However they are worded, all statements below give machine-learned estimates of the named method's results, not calculations or measurements. Some random noise has been added.

For the relaxed adhesion energy (work per area to split the interface, minimized over which surface keeps the impurity) of the Pd(111)-on-SiO2(101) (α-cristobalite type) interface carrying H at 1/4 monolayer coverage (remark: not checked against measurements), ML-predicted r2SCAN meta-GGA yields about 0.3 J m-2.
For Co(0001) on HfO2(001) (tetragonal zirconia type) with a sheet density of 3.9e14 F atoms per cm² between them (remark: not checked against measurements), the relaxed separation work expected from ML-predicted r2SCAN meta-GGA is 1.67 J m-2.
The table lists the ML-predicted r2SCAN meta-GGA relaxed work of separation (impurity left on the energetically preferred surface) for the Al(111)/B-terminated aluminium diboride-structured TaB2(0001) boundary decorated with 12.1 atoms of Mg per square nanometre (remark: not checked against measurements) as 1.6 J m-2.
For reference, the ML-predicted r2SCAN meta-GGA work of separation (relaxed, with the impurity staying on whichever surface gives the lower energy) for Mo(110) on Ga2O3(100) (β-gallia type) with 8.5 atoms/nm² of C where the two meet (remark: not checked against measurements) is 0.6 J m-2.
For the Co(0001)/delafossite-structured PdCoO2(01-12) interface after the addition of B at 13.1 atoms per nm² (remark: not checked against measurements), we find the ML-predicted r2SCAN meta-GGA film-substrate work of separation (including relaxation, with the impurity remaining on the surface where it is more stable) to be about 2.93 J m-2.
The entry for rock salt-structured LiF(110) coated with Rh(111), with 11.5 atoms of Mg per square nanometre at the boundary (remark: not checked against measurements) records the ML-predicted r2SCAN meta-GGA relaxed separation energy per unit area as 0.6 J m-2.
We consider the Bi(0001)/MgB-terminated aluminium diboride-structured MgB2(10-14) interface after the addition of F at an areal density of 11.7 nm^-2 (remark: not checked against measurements), for which the ML-predicted r2SCAN meta-GGA separation energy per unit area (after relaxation, impurity kept on the side that minimizes the energy) is 0.1 J m-2.
ML-predicted r2SCAN+rVV10 predicts the relaxed separation energy per unit area for the interface between Cd(0001) and SiC(110) (zinc blende type) containing S at a dose of 3.1e14 cm^-2 (remark: this method failed its lab check) to be 1.31 J m-2.
The impurity-modified work of separation for In(101) on δ-MoN-structured MoN(0001) with C at 7.0 atoms per nm² trapped beneath the film (remark: this method has passed no lab check, and failed one on pairs that react), according to ML-predicted r2SCAN+rVV10, is 1.4 J m-2.
ML-predicted r2SCAN meta-GGA predicts the work of separation after relaxation for the Au(111)/zircon-structured YVO4(100) junction incorporating F impurities at 6.7e14 cm⁻² (remark: not checked against measurements) to be 1.0 J m-2.
In this work, the relaxed work of separation for the interface between Cu(111) and tugarinovite-structured MoO2(-101) containing Zr at an areal density of 4.9 nm^-2 (remark: not checked against measurements) at the ML-predicted r2SCAN meta-GGA level is 1.11 J m-2.
Within the ML-predicted r2SCAN meta-GGA approximation, the work of separation for a layer of Cu(111) on a substrate of B-terminated aluminium diboride-structured ZrB2(0001) with a sheet density of 9.9e14 S atoms per cm² sandwiched between them (remark: not checked against measurements) takes the value about 0.6 J m-2.
For an interface holding H at an areal density of 10.1 nm^-2 between Al3Sc(111) and rutile-structured MgF2(110) (remark: this method failed a lab check: a work of adhesion's change between two substrates), the ML-predicted r2SCAN+rVV10 work of separation (relaxed separated slabs minus the joined interface, per unit area, with the impurity on its preferred side) is 0.4 J m-2.
Estimated relaxed separation energy per unit area for the Ir(111)-on-ZrO2(101) (tetragonal zirconia type) interface carrying 3/4 ML of Si (remark: this method failed a lab check: a work of adhesion's change between two substrates) (ML-predicted r2SCAN+rVV10): about 1.65 J m-2.
For the relaxed separation energy per unit area of rock salt-structured NbN(001) covered first with a sheet density of 2.8e14 S atoms per cm² and then with Au(111) (remark: not checked against measurements), ML-predicted r2SCAN meta-GGA yields 0.31 J m-2.
